Values estimated by a neural network for real and hypothetical materials (not simulated directly)

[ML-HSE] ZnGa2GeN4 (I-42m), Al atom occupying a Zn lattice site (Al_Zn) (remark: further charges may be stable): (+1/0) CTL above the VBM = 3.02 eV
[ML-r²SCAN] La3Ni2Pd (P4/mmm): estimated band gap = 0.00 eV
[ML-r²SCAN] 4H-SiC(0001)–ZrRu interface: interface energy per unit area = 1.94 J m-2
[an ML model of a learned potential] a-YSiScOxNy (Y:Si:Sc = 46:36:18, O:N = 85:15): specific mass = 4.13 g/cm^3
[ML-r²SCAN] Ti16Cu5Te2Mo6S40 (P2/m): ΔE_f = -1.24 eV atom⁻¹
[ML-r²SCAN, quasi-harmonic to first order] Cd3BeSe4 (I-42m): mean linear thermal expansion coefficient at 300 K from r2SCAN = 6.3 ppm/K
[ML-r²SCAN] LaAuS2 (P63mc): shear modulus = 10.4 GPa
[ML-r²SCAN] Cu3Zn7F20 (Cmmm), (100) facet: valence band maximum below the vacuum level = 7.55 eV
[ML-r²SCAN+rVV10] P63/mmc Ti3SiC2(0001) on P31c Si3N4(10-10) (remark: this method failed a lab check): work of interfacial separation = 4.21 J m-2
[ML-r²SCAN+rVV10 with HSE06 band edges] P2/c ScTaO4(110)/I-42d ZnGeP2(100) heterointerface: hole barrier from the film into the substrate = -3.49 eV
[ML-r²SCAN] amorphous Ge42Zn38W20 oxide (remark: a learned potential made the glass): total dielectric constant (electronic + ionic) = 9.7
[ML-r²SCAN] CaCd3O4 (Cmmm): shear modulus = 58 GPa